According to ML-DFT (r2SCAN), the (0001) surface of Cd4Nb2O9 (P-3c1) has an E_vac − E_VBM of 5.69 eV.

According to ML-DFT (r2SCAN), the (010) surface of Mg2BeS3 (Cmc21) has an E_vac − E_VBM of 6.70 eV.